* monolayer HfS2 on PdBi2: ML-r2SCAN+rVV10 unrelaxed work of adhesion 0.4 J/m²
* tetragonal K2PtCl4(100) on tetragonal TbPO4(100): ML-r2SCAN+rVV10 (remark: this method failed a lab check) W_sep 0.3 J/m²
* C14H14IN3O3Mo (space group P-1): ML-r2SCAN+rVV10 average electron effective mass 9 mₑ
* Ba4Mg3CuPPd12 (space group P4mm): ML-DFT (r2SCAN) Drude plasma frequency 2.6 eV
* tetragonal Ti3Ge(100) on tetragonal Ni2B(101), fit 4: ML-r2SCAN+rVV10 (remark: this method failed a lab check) W_sep 4.6 J/m²
* a-Ba28.8Bi16.9O54.2: ML-r2SCAN+rVV10 (remark: a learned potential made the glass) formation energy per atom (E_form) -2.2 eV atom⁻¹
* strontium yttrium platinum oxide SrY2PtO5 (space group P4/mbm), (110) surface plane, from the bulk band edges: ML-DFT (r2SCAN) VBM depth below vacuum 3.0 eV
* HgAl4As4S (space group P21): ML-r2SCAN+D4 modulus of rigidity (G) 36 GPa
* Pm-3m Cu3Au(100) on Pnma YF3(010): ML-r2SCAN+rVV10 with HSE06 band edges (remark: this method failed a lab check) n-type barrier height 3.5 eV
* Fe-Rh compound Fe4Rh3 (space group I4/mmm), (103) surface plane: ML-DFT (r2SCAN) vacuum work function 4.3 eV
* copper zinc oxide CuZn2O3 (space group Pm): ML-DFT (r2SCAN) effective hole mass 2.0 mₑ
* yttrium rhodium silver germanide Y2Rh3AgGe4 (space group I4/mmm): ML-DFT (r2SCAN) bulk modulus B 133 GPa
* BiHZr2 (space group P1): ML-hybrid DFT (HSE06) predicted band gap E_g 0.0 eV
* ordered CdTe0.25Se0.75 (space group Pm): ML-r2SCAN+rVV10 predicted band gap E_g 0.9 eV
* LiP3H2 (space group P6122): ML-hybrid DFT (HSE06) ion-clamped dielectric constant 5.0
* cesium zinc iodide Cs2ZnI4 (space group P21): ML-r2SCAN+rVV10 predicted band gap E_g 3.8 eV
* Y2CuPO2 (space group P63/mmc): ML-DFT (r2SCAN) effective hole mass 0.5 mₑ
* Li2BeSiSe4 (space group I-4), Si on Be's site, in the growth that favours it most: ML-r2SCAN with HSE06 band edges (remark: further charges may be stable) defect formation enthalpy with the Fermi energy at midgap 1.6 eV
* KLi2VS4 (space group I-42m), (101) surface: ML-r2SCAN+rVV10 VBM depth below vacuum 5.1 eV
* bcc Mo, dilute limit of Ta doping: ML-DFT (r2SCAN) solution energy relative to the elemental solute -0.7 eV
* CeTiVAs2BrO8 (space group P-1): ML-r2SCAN+U (remark: without LO-TO splitting) ω_max(Γ) 817 cm^-1
* amorphous Y68Zr12Fe13Ba7: ML-DFT (r2SCAN) (remark: a learned potential made the glass) density 4.8 g/cm3
* aluminum chromium iron boride Al4Cr2FeB4 (space group Pmc21): ML-DFT (r2SCAN) bulk modulus B 183 GPa
* NiTe3As16Se (space group P3m1), (11-20) surface plane: ML-r2SCAN+rVV10 vacuum work function 4.8 eV